# Neural-network predictions (not simulated directly)

We ran ML-r²SCAN on MgMn₃Se₄ [Cc] (at 300 K) and found that its lattice thermal conductivity without isotope scattering is 7 W/m·K.
We ran ML-r²SCAN+rVV10 on a pair of Cd_Zn and Zn_Cd antisite defects in CdZnSe₂ [P-4m2] (charge: 0) and found that its energy cost of swapping two nearby atoms is -0.1 eV.